Formula & Space group & Functional & Largest longitudinal e [C/m²] \\
\hline
KGaGeO4 & I-4 & ML-r2SCAN & 0.3 \\
Ag$_{3}$TaSe$_{3}$Te & R3m, rhombohedral & ML-r2SCAN+rVV10 and r2SCAN & 0.1 \\
Na$_{2}$AgSb & F$\bar{4}$3m, cubic & ML-r2SCAN & 0.1 \\
CuTaS3 & Cc & ML-r2SCAN and HSE06 & 0.6 \\
SnGe$_{2}$Si & I$\bar{4}$2d, tetragonal & ML-r2SCAN & 0.0 \\
CaGaI$_{4}$ & R3m, rhombohedral & ML-r2SCAN+rVV10 and r2SCAN & 0.1 \\
LaMg$_{2}$InO$_{6}$ & R3, rhombohedral & ML-r2SCAN & 1.1 \\
K$_{3}$BiO$_{3}$ & I$\bar{4}$3m, cubic & ML-r2SCAN & 0.0 \\
Ba$_{7}$CaPd$_{2}$O$_{12}$ & R32, rhombohedral & ML-r2SCAN & 0.0 \\
CaZn(AsO$_{4}$)(OH) & P2$_{1}$2$_{1}$2$_{1}$, orthorhombic & ML-r2SCAN & 0.1 \\
Zr$_{4}$Be$_{3}$NiBi$_{4}$ & P1, triclinic & ML-r2SCAN & 0.5 \\
kuksite (Pb$_{3}$Zn$_{3}$(TeO$_{6}$)(PO$_{4}$)$_{2}$) & - & ML-r2SCAN & 0.6 \\
CuScCl$_{4}$ & I$\bar{4}$, tetragonal & ML-r2SCAN+rVV10 and r2SCAN & 0.1 \\
BaLaSc$_{3}$O$_{7}$ & Cmm2, orthorhombic & ML-r2SCAN & 1.1 \\
AlMg$_{2}$FeO$_{6}$ & R3, rhombohedral & ML-r2SCAN & 0.7 \\
SiGe$_{2}$Pb$_{3}$Se$_{12}$ & P$\bar{4}$m2, tetragonal & ML-r2SCAN+rVV10 and r2SCAN & 0.6 \\
Na$_{2}$CdSi$_{2}$S$_{6}$ & Cc, monoclinic & ML-r2SCAN and PBEsol+U & 0.4 \\
N$_{24}$H$_{20}$BRb & I$\bar{4}$2m, tetragonal & ML-r2SCAN+rVV10 and r2SCAN & 0.1 \\
NaSrTaB$_{2}$S$_{5}$O$_{2}$ & P3$_{1}$21, trigonal & ML-r2SCAN & 0.2 \\
Al4Sb3As & P-43m & ML-r2SCAN+rVV10 and r2SCAN & 0.1 \\
AlGaS$_{3}$ & Cmc2$_{1}$, orthorhombic & ML-r2SCAN+rVV10 and r2SCAN & 0.2 \\
Ga$_{5}$As$_{3}$Se$_{3}$ & Pmm2, orthorhombic & ML-r2SCAN & 0.2 \\
InAlP$_{2}$Se$_{8}$ & P222, orthorhombic & ML-r2SCAN+rVV10 and r2SCAN & 0.0 \\
Mg2HgCdSe4 & I-42m & ML-r2SCAN+rVV10 and r2SCAN & 0.3 \\